K7Au5O2 [P-6m2] | ML-r2SCAN (remark: without LO-TO splitting) | highest optical phonon frequency at Γ: 548 cm⁻¹
PtMgSr2O6 [P21/c] | ML-r2SCAN (remark: without LO-TO splitting) | highest optical phonon frequency at Γ: 727 cm⁻¹
Be2RbKSb2Te4O4 [Pna21] | ML-r2SCAN (remark: without LO-TO splitting) | highest optical phonon frequency at Γ: 1159 cm⁻¹
Ga2Sc5Sb [I4/mcm] | ML-r2SCAN (remark: without LO-TO splitting) | highest optical phonon frequency at Γ: 273 cm⁻¹
RbHTe [Amm2] | ML-r2SCAN (remark: without LO-TO splitting) | highest optical phonon frequency at Γ: 1996 cm⁻¹
Li14SiSn2Te7Ru7O48 [P21/m] | ML-r2SCAN (remark: without LO-TO splitting) | highest optical phonon frequency at Γ: 824 cm⁻¹
LiCoC4O4 [P-43m] | ML-r2SCANh (remark: without LO-TO splitting) | highest optical phonon frequency at Γ: 2051 cm⁻¹
Ni4Co3GaV3O18 [P21/c] | ML-r2SCAN+U (remark: without LO-TO splitting) | highest optical phonon frequency at Γ: 856 cm⁻¹
PuNp2K3Te6 [C222] | ML-r2SCAN+rVV10 (remark: without LO-TO splitting) | highest optical phonon frequency at Γ: 152 cm⁻¹
BaHfF6 [P21/c] | ML-r2SCAN (remark: without LO-TO splitting) | highest optical phonon frequency at Γ: 587 cm⁻¹
Ca2Ge [R-3m] | ML-r2SCAN+rVV10 (remark: without LO-TO splitting) | highest optical phonon frequency at Γ: 200 cm⁻¹
Ti2HfO6 [P21/c] | ML-r2SCAN (remark: without LO-TO splitting) | highest optical phonon frequency at Γ: 825 cm⁻¹
ZrSiSb6Os2Rh3 [I-4] | ML-r2SCAN (remark: without LO-TO splitting) | highest optical phonon frequency at Γ: 343 cm⁻¹
TiSrGe3O9 [P-1] | ML-r2SCAN (remark: without LO-TO splitting) | highest optical phonon frequency at Γ: 892 cm⁻¹
ZrYC2 [C222] | ML-r2SCAN (remark: without LO-TO splitting) | highest optical phonon frequency at Γ: 899 cm⁻¹
Al4FeZnO8 [F-43m] | ML-r2SCAN+U (remark: without LO-TO splitting) | highest optical phonon frequency at Γ: 772 cm⁻¹
AlZn2O2Br [P1] | ML-r2SCAN (remark: without LO-TO splitting) | highest optical phonon frequency at Γ: 838 cm⁻¹
InAg2F5 [Pnma] | ML-r2SCAN (remark: without LO-TO splitting) | highest optical phonon frequency at Γ: 488 cm⁻¹
Mg2CaAs2 [P-3m1] | ML-HSEsol (remark: without LO-TO splitting) | highest optical phonon frequency at Γ: 288 cm⁻¹
SnMnAg2S4 [I-4] | ML-r2SCAN (remark: without LO-TO splitting) | highest optical phonon frequency at Γ: 335 cm⁻¹
Na3IBr2 [Immm] | ML-r2SCAN+rVV10 (remark: without LO-TO splitting) | highest optical phonon frequency at Γ: 176 cm⁻¹
Ti2LaGe2O11 [P21212] | ML-r2SCAN (remark: without LO-TO splitting) | highest optical phonon frequency at Γ: 937 cm⁻¹
PdAg2F8 [P21/c] | ML-r2SCAN (remark: without LO-TO splitting) | highest optical phonon frequency at Γ: 610 cm⁻¹
CoZnTe2O6 [P21/m] | ML-r2SCAN+U (remark: without LO-TO splitting) | highest optical phonon frequency at Γ: 774 cm⁻¹
ZnSe2 [Pa-3] | ML-r2SCAN+rVV10 (remark: without LO-TO splitting) | highest optical phonon frequency at Γ: 269 cm⁻¹
K2Hg2CdS4 [Pnnm] | ML-PBEsol+U (remark: without LO-TO splitting) | highest optical phonon frequency at Γ: 351 cm⁻¹
Ag2GeF8 [C2/m] | ML-r2SCAN+rVV10 (remark: without LO-TO splitting) | highest optical phonon frequency at Γ: 647 cm⁻¹
RuGa2BiH8 [Cmmm] | ML-r2SCAN (remark: without LO-TO splitting) | highest optical phonon frequency at Γ: 2129 cm⁻¹
Ba3Ca2P4PtO17 [P1] | ML-r2SCAN (remark: without LO-TO splitting) | highest optical phonon frequency at Γ: 1139 cm⁻¹
CaInSm2O6 [R-3] | ML-r2SCAN (remark: without LO-TO splitting) | highest optical phonon frequency at Γ: 590 cm⁻¹
Ho(SeO3)Cl [Pnma] | ML-r2SCAN (remark: without LO-TO splitting) | highest optical phonon frequency at Γ: 888 cm⁻¹
CoCdMg30O32 [P4/mmm] | ML-r2SCAN+U (remark: without LO-TO splitting) | highest optical phonon frequency at Γ: 637 cm⁻¹